Estimates, from a fitted model

-- ML-estimated dielectric constant ε_∞ of Gd4MgO23Rb4Si7 is 2.90

-- ML-estimated dielectric constant ε_∞ of Al0.16Ga0.84N is 4.98

-- ML-estimated dielectric constant ε_∞ of the titanium bismuth oxide TiBiO3 is 8.1